Surrogate-model predictions

Task: estimate the ML-predicted r²SCAN+rVV10 result for Pm-3m Pd3Sn (111) grown on Pnnm OsP2 (001) (remark: this method failed a lab check: work of separation).
Answer: work of separation 2.78 J/m²

Task: estimate the ML-predicted r²SCAN+rVV10 result for P-6m2 NbN (10-10) grown on P21/c As2S3 (010) (remark: this method failed a lab check: work of separation).
Answer: work of separation 0.3 J/m²

Task: estimate the ML-predicted r²SCAN+rVV10 result for Pa-3 ZnSe2 (100) grown on P212121 As2O5 (100).
Answer: work of separation 1.26 J/m²

Task: estimate the ML-predicted r²SCAN+rVV10 result for P-6m2 TaN (10-10) grown on F-43m InAs (110) (remark: this method failed a lab check: work of separation).
Answer: work of separation 0.63 J/m²

Task: estimate the ML-predicted r²SCAN+rVV10 result for P63/mmc Ti3AlC2(0001) on R-3c InF3(0001) (remark: this method failed a lab check: work of separation).
Answer: work of separation 5.25 J/m²

Task: estimate the ML-predicted r²SCAN+rVV10 result for the V (110)/rock salt-structured BaO (110) interface (remark: this method failed a lab check: a work of adhesion's change between two substrates).
Answer: work of separation 1.84 J/m²

Q: What does ML-predicted r²SCAN+rVV10 give for P63/mmc ZrNi3 (0001) grown on Pnma PbBr2 (001) (remark: this method failed a lab check: work of separation)?
A: The work of separation is 1.34 J/m².

Task: estimate the ML-predicted r²SCAN+rVV10 result for P4/mmm Sr2Nb5O9(001) on P4/nmm AcOBr(001) (remark: this method failed a lab check: work of separation).
Answer: work of separation 0.61 J/m²

Task: estimate the ML-predicted r²SCAN+rVV10 result for P63/mmc Ti (10-11) grown on I4/mcm Ir3Si (110).
Answer: work of separation 7.13 J/m²

Task: estimate the ML-predicted r²SCAN+rVV10 result for P6/mmm MgB2(10-11) on P63/mmc NiSb(10-10).
Answer: work of separation 1.31 J/m²

Q: What does ML-predicted r²SCAN+rVV10 give for P-3m1 Ta2C (10-10) grown on I41md TaP (101)?
A: The work of separation is 4.79 J/m².

Q: What does ML-predicted r²SCAN+rVV10 give for P4/nmm ZrSiSe (001) grown on Pbca PdSe2 (001) (remark: this method failed a lab check: work of separation)?
A: The work of separation is 0.27 J/m².

Q: What does ML-predicted r²SCAN+rVV10 give for P-3m1 Sc2C (01-11) grown on Pmn21 Cu2CdSiSe4 (010) (remark: this method failed a lab check: work of separation)?
A: The work of separation is 1.67 J/m².

Task: estimate the ML-predicted r²SCAN+rVV10 result for P6/mmm LaZn5(10-10) on Pm-3m NdCd(100).
Answer: work of separation 2.48 J/m²

Task: estimate the ML-predicted r²SCAN+rVV10 result for P63mc MgTe(11-20) on R-3 BiI3(01-12).
Answer: work of separation 0.4 J/m²

Q: What does ML-predicted r²SCAN+rVV10 give for P-6m2 WC (10-10) grown on P42/mnm NiF2 (100) (remark: this method failed a lab check: work of separation)?
A: The work of separation is 0.67 J/m².

Task: estimate the ML-predicted r²SCAN+rVV10 result for Fd-3m YRh2 (111) grown on P-31c Ti6O (10-10).
Answer: work of separation 4.52 J/m²

Q: What does ML-predicted r²SCAN+rVV10 give for Ti(0001) on W2B(101) (CuAl2 structure) (remark: this method has passed no lab check, and failed one on pairs that react)?
A: The work of separation is 5.79 J/m².

Task: estimate the ML-predicted r²SCAN+rVV10 result for Fddd TiSi2(111) on P63/mmc Re(0001).
Answer: work of separation 4.11 J/m²

Q: What does ML-predicted r²SCAN+rVV10 give for P63/mmc K3Sb(0001) on C2/m Ga4GeO8(20-1)?
A: The work of separation is 0.78 J/m².

Q: What does ML-predicted r²SCAN+rVV10 give for Fm-3m Ca (110) grown on Pnma NaMgF3 (001) (remark: this method failed a lab check: work of separation)?
A: The work of separation is 0.73 J/m².

Q: What does ML-predicted r²SCAN+rVV10 give for Fd-3m YIr2(100) on Pnma NdRhO3(100) (remark: this method failed a lab check: work of separation)?
A: The work of separation is 3.69 J/m².

Q: What does ML-predicted r²SCAN+rVV10 give for I4/mmm In (110) grown on P-6m2 WC (10-10)?
A: The work of separation is 1.87 J/m².

Q: What does ML-predicted r²SCAN+rVV10 give for Fm-3m Rh (100) grown on Fm-3m KI (110) (remark: this method failed a lab check: work of separation)?
A: The work of separation is 0.84 J/m².

Task: estimate the ML-predicted r²SCAN+rVV10 result for P4/mmm PdHg (110) grown on I4/mcm Ta2Ni (110).
Answer: work of separation 3.57 J/m²

Task: estimate the ML-predicted r²SCAN+rVV10 result for Fd-3m LiGa(111) on Imm2 Cu2SnTe3(101).
Answer: work of separation 1.3 J/m²

Q: What does ML-predicted r²SCAN+rVV10 give for Pnma Ru4Si3 (010) grown on P4bm Ba2TiSi2O8 (100) (remark: this method failed a lab check: work of separation)?
A: The work of separation is 0.92 J/m².

Q: What does ML-predicted r²SCAN+rVV10 give for P6/mmm MgB2 (10-11) grown on P-3m1 CaO2H2 (0001) (remark: this method failed a lab check: work of separation)?
A: The work of separation is 0.46 J/m².

Task: estimate the ML-predicted r²SCAN+rVV10 result for I4/mcm Ta2B(001) on Im-3m Li(110).
Answer: work of separation 2.3 J/m²

Q: What does ML-predicted r²SCAN+rVV10 give for the Pt (111)/wurtzite-structured BeO (10−10) interface (remark: this method failed a lab check: a work of adhesion's change between two substrates)?
A: The work of separation is 0.81 J/m².

Task: estimate the ML-predicted r²SCAN+rVV10 result for P63/mmc NiSb (10-10) grown on Pm-3m HoMg (100).
Answer: work of separation 2.84 J/m²

Q: What does ML-predicted r²SCAN+rVV10 give for Cmcm LaRh (010) grown on Pm-3m BaMoO3 (111)?
A: The work of separation is 2.28 J/m².